Machine-learning estimates (not simulated directly).

formula	space group	case	theory	isotopically pure lattice thermal conductivity [W/mK]
In2SeS	Cm	temp. 300 K	ML-r2SCAN+rVV10	5.4